According to ML-r2SCAN, the LaPt5–AlGaSb2 (001) interface has an interfacial energy of -0.16 J/m².
According to ML-r2SCAN, V3Pd on 6H-SiC(0001) has an interfacial energy of 1.44 J/m².
At the ML-r2SCAN level, the Ta2AlC–CdSe (10-10) interface shows an interfacial energy of 0.25 J/m².
At the ML-r2SCAN level, the Ti2Ga–SiGe (001) interface shows an interfacial energy of 0.39 J/m².
According to ML-r2SCAN, the HfMo2–α-Ga2O3 (11-20) interface has an interfacial energy of -3.57 J/m².
At the ML-r2SCAN level, the Cu–AlGaN2 (0001) interface shows an interfacial energy of 1.72 J/m².
According to ML-r2SCAN, YGe on InP(110) has an interfacial energy of -0.45 J/m².
According to ML-r2SCAN, the ZrCu5–ZnO (0001) interface has an interfacial energy of -1.33 J/m².
According to ML-r2SCAN, the LaCu2–CdSe (0001) interface has an interfacial energy of -1.76 J/m².
According to ML-r2SCAN, the W5Si3–GaAs (001) interface has an interfacial energy of 1.60 J/m².
According to ML-r2SCAN, ErS on Si(001), with segregated P has an interfacial energy of 0.49 J/m².
According to ML-r2SCAN, the LaPd5–β-Ga2O3 (100) interface has an interfacial energy of -0.43 J/m².